However they are worded, all statements below give machine-learned estimates of the named method's results, not calculations or measurements. Some random noise has been added.

The value we adopt for the ML-HSE06 binding energy (separated minus paired, all defects neutral) of a complex of a substitutional Ge atom and Ru substituting for Si at nearest-neighbour separation in Si is about -0.2 eV.
Entry for the 1NN complex of substitutional Zn on the Si site with a substitutional Sc atom in silicon: ML-HSE06 pair binding energy (neutral charge states, negative if unbound) = 1.49 eV.
Note that the ML-HSE06 overall cluster binding energy (all species neutral, positive when more stable than the fully separated parts) for a monovacancy with one Si and one As substituted in its first shell in Ge is about 1.4 eV.
For the defect-defect binding energy of a single B atom replacing Si as a nearest neighbour of interstitial Sc in SiGe, ordered as zinc blende (the real alloy is random) (remark: all defects neutral), ML-HSE06 yields 1.6 eV.
Applied to a vacant site bordered by one As and one Se in substitutional positions in Ge, ML-HSE06 gives the total binding energy (energy released on assembling the neutral cluster from isolated neutral defects) as 3.8 eV.
For a system consisting of a vacancy decorated with two Te and one Ga on adjacent substitutional sites in Ge (Fd-3m) (remark: all defects neutral), the ML-HSE06 total cluster binding energy is 5.4 eV.
According to ML-HSE06, the neutral-pair binding energy (positive when the pair is more stable than its separate neutral parts) for SiGe with Zn on the Ge sublattice sitting right next to La occupying one Si site equals about 1.8 eV.
ML-HSE06 predicts the interstitial-to-cluster binding energy for an interstitial Ni atom trapped by a dopant-vacancy complex of composition Zn2V in Si (remark: all defects neutral) to be 2.44 eV.
Modelling the C_Ge substitutional defect in the first coordination shell of the Al_Ge substitutional defect in germanium with ML-HSE06, one finds that the association energy (energy released on pairing, with all species neutral) is 0.2 eV.
When interstitial N trapped by the vacancy-dopant cluster Sn2V in Ge (Fd-3m) is treated with ML-HSE06, the sequential binding energy (energy with which the preformed neutral cluster holds one further neutral interstitial) is 2.90 eV.
